Machine-learning estimates, not calculations

With surrogate HSE06, we obtain for the Ca_Al-Hf_Al complex in α-Al2O3 in R-3c (remark: shallow levels aren't counted) a transition level above valence band (+1/0) of 0.67 eV.